Estimates for ideal, clean interfaces

| compound | theory | remark | work of separation [J/m²] |
|---|---|---|---|
| Fd-3m La2Hf2O7(110)/P-43m Cu3VS4(110) interface | ML-r2SCAN+rVV10 | - | 0.79 |
| P4/mbm Ta3B2(111) on P6/mmm SrPd5(10-10) | ML-r2SCAN+rVV10 | - | 5.03 |
| Pm-3m TiRu(110)/Pnma PtSi(100) interface | ML-r2SCAN+rVV10 | - | 4.09 |
| I-42d CdSnAs2(110) on Fm-3m GeTe(110) | ML-r2SCAN+rVV10 | - | 0.75 |
| Cmcm CsCuO(110)/Fm-3m CdO(100) interface | ML-r2SCAN+rVV10 | - | 0.37 |
| Hf(0001) on HfGeO4(001) (scheelite structure) | ML-r2SCAN+rVV10 | this method failed a lab check: a work of adhesion's change between two substrates | 3.58 |
| R-3m LiPb(10-11)/Fm-3m VN(100) interface | ML-r2SCAN+rVV10 | - | 1.18 |
| P63/mmc Os(0001)/Pnma MoGe2(001) interface | ML-r2SCAN+rVV10 | - | 4.19 |
| Cmc21 Sr2Nb2O7(010)/Fm-3m LiBr(100) interface | ML-r2SCAN+rVV10 | - | 0.55 |
| P-3m1 Ta2C(01-11) on P6/mmm NbAu2(10-10) | ML-r2SCAN+rVV10 | - | 4.77 |
| P63/mmc Lu(10-10) on Cmcm YGe3(010) | ML-r2SCAN+rVV10 | - | 3.33 |
| Fm-3m PbS(110) on P63/mmc CaIn2P2(10-10) | ML-r2SCAN+rVV10 | - | 0.51 |
| Pm-3m CoGa(110)/Pa-3 PdSb2(110) interface | ML-r2SCAN+rVV10 | - | 1.96 |
| P4/mmm FePt(100)/C2/c CaAl4O7(100) interface | ML-r2SCAN+rVV10 | this method failed a lab check: work of separation | 1.16 |
| Cu(001) on TiSi(001) (FeB structure) | ML-r2SCAN+rVV10 | this method has passed no lab check, and failed one on pairs that react | 2.92 |
| P63/mmc BN(0001)/P212121 KAs(010) interface | ML-r2SCAN+rVV10 | - | 0.22 |
| Fm-3m YP(100) on I41/amd Mo2N(001) | ML-r2SCAN+rVV10 | - | 1.9 |
| Pnma PtSi(100)/P4/mmm PdHg(101) interface | ML-r2SCAN+rVV10 | - | 2.37 |
| I4/mmm Pr2O2Te(101)/I4/mmm Sr2TiO4(110) interface | ML-r2SCAN+rVV10 | - | 0.82 |
| Pm-3n Nb3Te(100) on P6/mmm LaZn5(10-10) | ML-r2SCAN+rVV10 | - | 2.93 |
| I41/amd HfSiO4(100)/P-3m1 Mg3Nb6O11(01-12) interface | ML-r2SCAN+rVV10 | - | 1.53 |
| I4/mmm La2BiO2(101)/P4/mmm Sr2Nb5O9(001) interface | ML-r2SCAN+rVV10 | - | 0.97 |
| Sr(001) on top of MgF2(101) (rutile type) | ML-r2SCAN+rVV10 | this method failed a lab check: a work of adhesion's change between two substrates | 0.54 |
| Cmc21 BaZnF4(110)/C2/m Ga4GeO8(001) interface | ML-r2SCAN+rVV10 | - | 0.85 |
| Pca21 CoAsS(120)/C2/c ZnSiO3(110) interface | ML-r2SCAN+rVV10 | - | 0.62 |
| Pm-3n V3Ge(110)/Im-3 IrAs3(110) interface | ML-r2SCAN+rVV10 | this method failed a lab check: work of separation | 4.4 |
| Fm-3m LuS(100) on P-3m1 AgScSe2(10-14) | ML-r2SCAN+rVV10 | this method failed a lab check: work of separation | 1.35 |
| Pm-3m YPd3(110)/I4/mmm In(001) interface | ML-r2SCAN+rVV10 | - | 3.06 |
| I4/mmm Bi2O2Se(101)/R-3m Bi2Te3(0001) interface | ML-r2SCAN+rVV10 | - | 0.32 |
| Pnma HfSi(210) on I41md TaP(103) | ML-r2SCAN+rVV10 | - | 2.32 |
| Pm-3m CoAl(110) on Fm-3m Mg2Ge(110) | ML-r2SCAN+rVV10 | this method failed a lab check: work of separation | 2.14 |
| Pd(111) on top of NbC(110) (rock salt type) | ML-r2SCAN+rVV10 | this method has passed no lab check, and failed one on pairs that react | 4.21 |